Properties predicted by machine learning

| compound | method | specific mass [g cm⁻³] |
|---|---|---|
| titanium silicon lanthanum oxide glass (Ti₀.₇₅Si₀.₁₈La₀.₀₇O₁.₉₆₅) | an ML model of a learned potential | 4.12 |
| silicon magnesium oxide glass (Si₀.₈₂Mg₀.₁₈O₁.₈₂) | an ML model of a learned potential | 2.28 |
| silicon lanthanum titanium oxide glass (Si₀.₄₉La₀.₄₇Ti₀.₀₄O₁.₇₆₅) | an ML model of a learned potential | 4.44 |
| Te-Ge glass (21 at.% Ge, balance Te) | an ML model of a learned potential | 5.38 |
| amorphous Si68La25Sc7 oxide | an ML model of a learned potential | 3.42 |
| amorphous Si93Mg7 oxide | an ML model of a learned potential | 2.21 |
| silicon scandium oxide glass (Si₀.₉₆Sc₀.₀₄O₁.₉₈) | an ML model of a learned potential | 2.21 |
| Se-Te-Ge glass (9 at.% Te and 8 at.% Ge, balance Se) | an ML model of a learned potential | 4.24 |
| amorphous Si52Al48 oxynitride with 17% N | an ML model of a learned potential | 2.65 |
| SiTaON glass (27.1 at.% Si, 9 at.% Ta, 38.3 at.% O and 25.6 at.% N) | an ML model of a learned potential | 4.10 |
| amorphous Si56Al39Ti5 oxide | an ML model of a learned potential | 2.41 |
| S-Se-Sb-Ge glass (41 at.% Se, 11 at.% Sb and 4 at.% Ge, balance S) | an ML model of a learned potential | 3.52 |
| Te-Sb-As glass (28 at.% Sb and 27 at.% As, balance Te) | an ML model of a learned potential | 5.79 |
| silicon lanthanum aluminum oxide glass (Si₀.₇₉La₀.₁₄Al₀.₀₇O₁.₈₉₅) | an ML model of a learned potential | 2.80 |
| silicon strontium lanthanum titanium oxide glass (Si₀.₅₂Sr₀.₂₁La₀.₁₉Ti₀.₀₈O₁.₆₉₅) | an ML model of a learned potential | 3.73 |
| amorphous Al44La26Si23Ti7 oxide | an ML model of a learned potential | 3.84 |
| SiYON glass (23.2 at.% Si, 16.8 at.% Y, 37.2 at.% O and 22.8 at.% N) | an ML model of a learned potential | 3.92 |
| SiTiYON glass (31.6 at.% Si, 3.4 at.% Ti, 2.6 at.% Y, 39.3 at.% O and 23.1 at.% N) | an ML model of a learned potential | 2.87 |
| amorphous La54Si24Al22 oxide | an ML model of a learned potential | 4.85 |
| SiAlON glass (33 at.% Si, 4.1 at.% Al, 44.7 at.% O and 18.3 at.% N) | an ML model of a learned potential | 2.55 |
| SiTaMgAlON glass (14.2 at.% Si, 10.1 at.% Ta, 6.7 at.% Mg, 6.4 at.% Al, 47.5 at.% O and 15 at.% N) | an ML model of a learned potential | 4.46 |
| SrAlScON glass (22.6 at.% Sr, 20.7 at.% Al, 4.8 at.% Sc, 33.7 at.% O and 18.1 at.% N) | an ML model of a learned potential | 3.83 |
| yttrium titanium silicon oxide glass (Y₀.₄₂Ti₀.₄Si₀.₁₈O₁.₇₉) | an ML model of a learned potential | 4.41 |
| Te-Sb-Ge-Si glass (21 at.% Sb, 20 at.% Ge and 11 at.% Si, balance Te) | an ML model of a learned potential | 5.27 |
| amorphous Ge33Ga4Si2Te53Se8 | an ML model of a learned potential | 5.15 |
| SiScAlON glass (19.2 at.% Si, 13.3 at.% Sc, 6.6 at.% Al, 46.3 at.% O and 14.6 at.% N) | an ML model of a learned potential | 3.03 |
| Se-Si-Ga glass (10 at.% Si and 5 at.% Ga, balance Se) | an ML model of a learned potential | 3.86 |
| amorphous Si17Ge29As8Te46 | an ML model of a learned potential | 4.83 |
| amorphous Ge22S65Te13 | an ML model of a learned potential | 2.90 |
| SiScLaON glass (27.2 at.% Si, 6.6 at.% Sc, 2.9 at.% La, 52.5 at.% O and 10.8 at.% N) | an ML model of a learned potential | 3.00 |
| Se-Te-Ge-As-S glass (24 at.% Te, 17 at.% Ge, 12 at.% As and 11 at.% S, balance Se) | an ML model of a learned potential | 4.31 |
| SiYON glass (28.7 at.% Si, 7.6 at.% Y, 53.5 at.% O and 10.2 at.% N) | an ML model of a learned potential | 3.00 |